Estimates for ideal, clean interfaces

compound & functional & remark & work of interfacial separation [J m-2] \\
\hline
Ti3O (0001)/Cs (111) & estimated r2SCAN+rVV10 & - & 0.8 \\
monoclinic Ga2O3 (100)/Bi2O2S (110) & estimated r2SCAN+rVV10 & - & 0.5 \\
Fd-3m LaNi2(110) on Pnma Nb2C(100) & estimated r2SCAN+rVV10 & - & 3.4 \\
ThTe (110)/BiI3 (01-12) & estimated r2SCAN+rVV10 & this method failed a lab check: work of separation & 1.1 \\
ZnO (0001)B/RbCl (100) & estimated r2SCAN+rVV10 & - & 0.8 \\
ZrIr3 (111)/Sn (100) & estimated r2SCAN+rVV10 & - & 3.1 \\
ScSe (100)/ErSb (100) & estimated r2SCAN+rVV10 & - & 0.8 \\
HfN (100)/Ni3Sn4 (20-1) & estimated r2SCAN+rVV10 & - & 2 \\
Bi3Se4 (0001)/monoclinic BiVO4 (010) & estimated r2SCAN+rVV10 & this method failed a lab check: work of separation & 0.3 \\
Nb5Se4 (100)/Mo3Te4 (01-12) & estimated r2SCAN+rVV10 & - & 1.1 \\
Nb2C (100)/PtTe (0001) & estimated r2SCAN+rVV10 & - & 2 \\
Fd-3m NdMg2(110) on P63/m Nb3Se4(10-10) & estimated r2SCAN+rVV10 & - & 1.8 \\